Machine-learning estimates, not calculations

Calculations on rhombohedral Ba3As2O8(01-15) on a trigonal SrMg2Bi2(10-11) substrate with estimated r²SCAN+rVV10 yield an interface separation energy of 0.75 J m⁻². With estimated r²SCAN+rVV10, we obtain for monoclinic TiO(20-1) on a cubic SrTe(100) substrate (remark: this method failed a lab check: work of separation) an interface separation energy of 0.66 J m⁻². With estimated r²SCAN+rVV10, we obtain for the Li(110)/andalusite-type Al2SiO5(101) interface (remark: this method failed a lab check: a work of adhesion's change between two substrates) a work of interfacial separation per unit area of 1.59 J m⁻². Calculations on tetragonal K2UO4(001) on a tetragonal BaTiO3(100) substrate with estimated r²SCAN+rVV10 yield an interface separation energy of 0.69 J m⁻². Calculations on Fm-3m CoSi2(111) on Pm-3m SrTiO3(100) with estimated r²SCAN+rVV10 (remark: this method failed a lab check: work of separation) yield an interface separation energy of 1.07 J m⁻². Calculations on Cmce KO(010) on Pn-3m SiC2N4(100) with estimated r²SCAN+rVV10 yield an interface separation energy of 0.85 J m⁻². Calculations on orthorhombic RuB2(001) on an AlB2-type YSi2(10-11) substrate with estimated r²SCAN+rVV10 yield an interface separation energy of 3.19 J m⁻². With estimated r²SCAN+rVV10, we obtain for Pm-3m ScPt3(100) on I41/amd In2S3(001) (remark: this method failed a lab check: work of separation) an interface separation energy of 1.74 J m⁻². With estimated r²SCAN+rVV10, we obtain for Pmmn TaNi3(010) on Pnma YF3(010) (remark: this method failed a lab check: work of separation) an interface separation energy of 0.93 J m⁻². Calculations on Ba(110) on CaF2(111) (fluorite structure) with estimated r²SCAN+rVV10 (remark: this method failed a lab check: a work of adhesion's change between two substrates) yield a work of interfacial separation per unit area of 0.41 J m⁻². With estimated r²SCAN+rVV10, we obtain for cubic ThN(100) on a pyroxene-type BiGaO3(100) substrate (remark: this method failed a lab check: work of separation) an interface separation energy of 3.09 J m⁻². With estimated r²SCAN+rVV10, we obtain for orthorhombic BaI2(101) on a β-TeO3(11-20) substrate an interface separation energy of 1.03 J m⁻². With estimated r²SCAN+rVV10, we obtain for tetragonal Ti3Ge(110) on a post-perovskite CaPtO3(110) substrate (remark: this method failed a lab check: work of separation) an interface separation energy of 5.22 J m⁻². With estimated r²SCAN+rVV10, we obtain for cubic LaP(100) on a monoclinic BaBiO3(111) substrate an interface separation energy of 1.61 J m⁻². With estimated r²SCAN+rVV10, we obtain for hexagonal Pt2Ge(11-21) on a tetragonal Ta5Si3(101) substrate an interface separation energy of 4.3 J m⁻². With estimated r²SCAN+rVV10, we obtain for NaCl-type ThSe(100) on a NaCl-type LiH(100) substrate (remark: this method failed a lab check: work of separation) an interface separation energy of 0.34 J m⁻². Calculations on hexagonal Y5Ge3(10-10) on a cubic ZnSe2(110) substrate with estimated r²SCAN+rVV10 (remark: this method failed a lab check: work of separation) yield an interface separation energy of 3.42 J m⁻². Calculations on orthorhombic CoGe2(110) on an orthorhombic YSi(001) substrate with estimated r²SCAN+rVV10 yield an interface separation energy of 2.74 J m⁻². Calculations on face-centered cubic Ni(100) on a rhombohedral Al2O3(11-23) substrate with estimated r²SCAN+rVV10 (remark: this method failed a lab check: work of separation) yield an interface separation energy of 1.75 J m⁻². Calculations on orthorhombic PtGe2(010) on a fcc Cu(111) substrate with estimated r²SCAN+rVV10 yield an interface separation energy of 2.38 J m⁻². With estimated r²SCAN+rVV10, we obtain for cubic MgPd(100) on a hexagonal CuS(0001) substrate an interface separation energy of 2.16 J m⁻². With estimated r²SCAN+rVV10, we obtain for β-Mo2N(101) on a cubic Fe(110) substrate an interface separation energy of 4.67 J m⁻². With estimated r²SCAN+rVV10, we obtain for orthorhombic Ag3Sn(021) on a bcc Nb(110) substrate an interface separation energy of 2.82 J m⁻². Calculations on the Ba(110)/matlockite-type LaOCl(001) interface with estimated r²SCAN+rVV10 (remark: this method failed a lab check: a work of adhesion's change between two substrates) yield a work of interfacial separation per unit area of 0.47 J m⁻². With estimated r²SCAN+rVV10, we obtain for orthorhombic CaAg(001) on a cubic GaP(110) substrate (remark: this method failed a lab check: work of separation) an interface separation energy of 1.69 J m⁻². With estimated r²SCAN+rVV10, we obtain for Pnma GeSe(001) on I4/mmm Ba4As2O(001) an interface separation energy of 1.1 J m⁻². Calculations on Pm-3n Mo3Si(100) on Im-3m Nb(110) with estimated r²SCAN+rVV10 yield an interface separation energy of 4.53 J m⁻². With estimated r²SCAN+rVV10, we obtain for tetragonal BaMoO4(001) on a cubic LiBr(100) substrate an interface separation energy of 0.65 J m⁻². Calculations on orthorhombic Nb2B3(010) on an orthorhombic PtGe2(101) substrate with estimated r²SCAN+rVV10 yield an interface separation energy of 3.65 J m⁻². Calculations on tetragonal TeO2(110) on a scheelite-type SrZnF4(112) substrate with estimated r²SCAN+rVV10 yield an interface separation energy of 0.6 J m⁻². Calculations on cubic YbHg(110) on an orthorhombic YF3(010) substrate with estimated r²SCAN+rVV10 (remark: this method failed a lab check: work of separation) yield an interface separation energy of 0.85 J m⁻². Calculations on double perovskite Ca3WO6(001) on a cubic ZnS(110) substrate with estimated r²SCAN+rVV10 yield an interface separation energy of 1.18 J m⁻².